These notes report only estimates from a machine-learned model of what the named methods would give, not calculations or measurements. Some random noise has been added.

For RuAl(110) in contact with polar orthorhombic hafnia-type HfO2(210) across an interface containing F at 4.4 atoms per nm² (remark: not checked against measurements), the relaxed adhesion energy (work per area to split the interface, minimized over which surface keeps the impurity) expected from estimated r2SCAN is 0.9 J/m².
In this work, the relaxed work of separation for a layer of Zn(0001) on a substrate of Al2O3(0001) (corundum structure) with 11.5 N atoms per square nanometre sandwiched between them (remark: this method failed a lab check: a work of adhesion's change between two substrates) at the estimated r2SCAN+rVV10 level is 1.2 J/m².
Checked the estimated r2SCAN work of adhesion (energy per area to part the interface into relaxed surfaces, leaving the impurity where the energy is lower) for B-ended aluminium diboride-type NbB2(0001) covered first with 12.0 atoms of O per square nanometre and then with Au(001) (remark: not checked against measurements) and got 0.0 J/m2.
In this work, the work of separation (relaxed, with the impurity staying on whichever surface gives the lower energy) for TiSi2(001) (C49 structure) coated with Au(111), with 0.38 ML of Ti at the boundary (remark: not checked against measurements) at the estimated r2SCAN level is 2.60 J/m2.
When NiAl(110) in contact with N-ended tungsten carbide-type TaN(10-12) across an interface containing an amount of C equivalent to 3/4 ML (remark: this method has passed no lab check, and failed one on pairs that react) is treated with estimated r2SCAN+rVV10, the interfacial work of separation is about 1.55 J/m2.
The estimated r2SCAN number for the relaxed work of separation (cost per unit area of detaching the film, with the impurity on the more favourable face) of TiAl(101) on YF3(010) (β-YF3 structure) with S at 0.19 monolayer coverage where the two meet (remark: not checked against measurements) is 0.1 J/m2.
Estimated r2SCAN+rVV10 predicts the film-substrate work of separation (including relaxation, with the impurity remaining on the surface where it is more stable) for the Sb(0001)-on-wurtzite-type ZnO(10-10) interface carrying Ti at a coverage of 1.50 ML (remark: this method failed a lab check: a work of adhesion's change between two substrates) to be 1.4 J/m².
The estimated r2SCAN result for the work of separation (relaxed separated slabs minus the joined interface, per unit area, with the impurity on its preferred side) of a layer of Na(110) on a substrate of TaN(001) (rock salt structure) with 13.9 atoms of B per square nanometre sandwiched between them (remark: not checked against measurements) is about 1.3 J/m².
Estimated r2SCAN+rVV10 puts the work of adhesion (energy per area to part the interface into relaxed surfaces, leaving the impurity where the energy is lower) for the Sc(0001)/B-ended aluminium diboride-type ZrB2(0001) interface after the addition of 1.00 ML of Cl (remark: this method has passed no lab check, and failed one on pairs that react) at 0.3 J/m².
In estimated r2SCAN+rVV10, the relaxed work of separation associated with a layer of Tl(0001) on a substrate of TaSi2(10-11) (C40 structure) with Zr at a coverage of 0.43 ML sandwiched between them (remark: this method has passed no lab check, and failed one on pairs that react) is about 1.3 J/m2.
What does estimated r2SCAN+rVV10 give for the relaxed work of separation (cost per unit area of detaching the film, with the impurity on the more favourable face) of Cd(0001) in contact with lithium niobate-type LiTaO3(11-20) across an interface containing F at a dose of 6.2e14 cm^-2 (remark: this method failed a lab check: a work of adhesion's change between two substrates)? 1.4 J/m².
The estimated r2SCAN+rVV10 prediction for the work of separation after relaxation of the Ag(001)/corundum-type Al2O3(0001) stack with 5.1e14 atoms/cm² of C between the layers (remark: this method failed a lab check: a work of adhesion's change between two substrates) is 0.6 J/m².
With the estimated r2SCAN+rVV10 functional, the separation energy per unit area (after relaxation, impurity kept on the side that minimizes the energy) for Ta-ended tungsten carbide-type TaN(10-11) coated with Co(0001), with 14.0 S atoms per square nanometre at the boundary (remark: this method has passed no lab check, and failed one on pairs that react) works out to about 2.2 J/m².
With estimated r2SCAN+rVV10, the work of separation (relaxed separated slabs minus the joined interface, per unit area, with the impurity on its preferred side) for the CuAu(101)/ZnF2(110) (rutile structure) interface with F at 11.3 atoms per nm² (remark: this method failed a lab check: a work of adhesion's change between two substrates) is about 1.07 J/m2.
